Task: estimate the ML-r²SCAN+rVV10 result for glassy SnO$_{2}$–MgO (89 mol% SnO$_{2}$, 11 mol% MgO) (remark: a learned potential made the glass).
Answer: elastic modulus 129 GPa

Task: estimate the ML-HSE06 + SOC result for a GaAs$_{1-x}$Sb$_{x}$ (x = 0.9375)/AlAs$_{1-x}$Sb$_{x}$ (x = 0.625) heterostructure (substrate: InP(001)) (remark: this method failed a lab check).
Answer: valence band discontinuity ΔE$_{v}$ (positive if higher in the first layer) 0.74 eV

Q: What does ML-PBEsol give for In$_{3}$MgCdTa$_{3}$O$_{14}$ (Fdd2)?
A: The shear modulus is 76 GPa.

Q: What does ML-r²SCAN+rVV10 give for BaMg$_{3}$O$_{4}$ (Aem2)?
A: The shear modulus is 49 GPa.

Task: estimate the ML-r2SCAN result for PrSc$_{2}$AlO$_{6}$ (R3).
Answer: static relative permittivity 21.2

Q: What does ML-r²SCAN+rVV10 give for a dilute Cu solute in bismuth (Bi) (R$\bar{3}$m)?
A: The ΔH$_{sol}$ (elemental solute reference) is 1.65 eV.

Task: estimate the ML-r2SCAN result for ScNi2ErO5 (Pbam, #55).
Answer: shear modulus 83 GPa

Q: What does ML-r²SCAN+rVV10 give for B13H10N4O (P-1)?
A: The effective hole mass is 9.0 m0.

Q: What does ML-r2SCAN give for Hf$_{5}$MgGa$_{4}$Co$_{6}$Rh$_{4}$ (P4/mmm)?
A: The shear modulus is 89 GPa.

Q: What does ML-r²SCAN+rVV10 give for Na2CdBr4 (P21/m)?
A: The formation enthalpy is -1.42 eV per atom.

Q: What does ML-r²SCAN+rVV10 with HSE06 band edges give for I4/mmm TaNi2(001) on R-3m CuAlO2(01-12) (remark: this method failed a lab check)?
A: The barrier height Φ$_{Bn}$ is 1.68 eV.

Q: What does ML-r²SCAN+D3 give for amorphous Ge29S71 (remark: a learned potential made the glass)?
A: The predicted E$_{g}$ (without band tails) is 2.42 eV.

Q: What does ML-HSE06 give for MgCd3Te4 (I-42m)?
A: The predicted energy band gap is 1.98 eV.

Q: What does ML-r2SCAN give for the (112) surface of Ba3Mg2Al7 (P4/mmm)?
A: The workfunction is 3.00 eV.

Task: estimate the ML-r2SCAN result for a (011) slab of ScMoSn (Pnma).
Answer: workfunction 3.80 eV

Q: What does ML-r2SCAN give for MoRhSi (Pnma)?
A: The shear modulus is 108 GPa.

Task: estimate the ML-r2SCAN result for Sc$_{2}$HfO$_{5}$ (P4mm).
Answer: isotropic average of the lattice thermal conductivity tensor at 300 K without isotopic disorder (phonon Boltzmann equation, r2SCAN meta-GGA) 8.4 W m-1 K-1

Q: What does ML-r²SCAN+rVV10 give for Be$_{20}$PoS$_{19}$ (I$\bar{4}$)?
A: The bulk modulus K is 95 GPa.

Task: estimate the ML-HSE06 result for the (100) surface of LaSc2MoN5 (I212121) (from the bulk band edges).
Answer: valence band maximum below the vacuum level 4.52 eV

Q: What does ML-r²SCAN+rVV10 with HSE06 band edges give for P63/mmc Zr(0001) on P63/mmc InSe(0001) (remark: this method failed a lab check)?
A: The barrier height Φ$_{Bn}$ is 0.72 eV.

Q: What does ML-r²SCAN+rVV10 give for monoclinic Ga$_{4}$GeO$_{8}$ (001) grown on TaN (10$\bar{1}$0) (P$\bar{6}$2m) (remark: this method failed a lab check)?
A: The ideal work of separation is 3.13 J m⁻².

Q: What does ML-r²SCAN+rVV10 give for Mg$_{3}$Ga$_{2}$Cl$_{8}$ (C2/m)?
A: The effective hole mass is 1.87 m0.

Q: What does ML-HSE06 + SOC give for an Al$_{0.75}$Ga$_{0.25}$As$_{0.5625}$P$_{0.4375}$/Al$_{x}$Ga$_{1-x}$As (x = 0.5625) heterostructure (substrate: In$_{0.375}$Al$_{0.625}$As(001)) (remark: this method failed a lab check)?
A: The valence band discontinuity ΔE$_{v}$ (positive if higher in the first layer) is -0.20 eV.

Q: What does ML-r²SCAN+rVV10 with HSE06 band edges give for cubic MgAg (110) deposited on cubic SiC$_{2}$N$_{4}$ (100) (remark: this method failed a lab check)?
A: The barrier height Φ$_{Bn}$ is 2.66 eV.